Approximate values: calculated results with some random noise added.

According to approximate HSE06 hybrid DFT, the migration barrier (in all three dimensions) for v_Si-mediated Te_Si diffusion in Si (charge state 0, unpaired electrons: 2) (remark: If the spin changes on the way, to 0 unpaired electrons, the barrier in r2SCAN could be as low as 1.95 eV; If the spin changes on the way, to 0 unpaired electrons, the barrier in HSE06 could be as low as 1.97 eV) equals 1.9 eV.
For W_i migration in rutile GeO2 (charge state +6) (remark: r2SCAN's barrier changed by -0.87 eV from the smaller supercell to the larger, so it may not be converged in the cell's size; In r2SCAN a form with the displaced host atom further from the guest, or the host further rearranged, lies up to 0.9 eV below the lowest compact form), the migration barrier (along [0 0 1]) expected from approximate HSE06 hybrid DFT is about 2.3 eV.
For v_Si-mediated B_Si diffusion in 4H-SiC (charge state -2, unpaired electrons: 3), the migration barrier (within the (0 0 1) plane) expected from approximate r2SCAN meta-GGA is 3.2 eV.
Entry for F migration by the interstitial mechanism in Ir (Fm-3m, fcc): approximate r2SCAN meta-GGA migration barrier (in all three dimensions) = about 2.09 eV.
